Estimated by a model fitted to DFT

ML-predicted HSE06 run on monoclinic HfO2, Y substituting for Hf adjacent to an interstitial Cr atom (remark: shallow levels aren't counted) finished: thermodynamic +3/+2 level above the valence band = 1.31 eV